ML-r2SCAN with hybrid band edges gives a Ti0.8Si0.2O2/3C-SiC stack (remark: a learned potential made the glass; this method failed a lab check) a conduction band discontinuity (Ti0.8Si0.2O2 minus 3C-SiC) of 1.08 eV.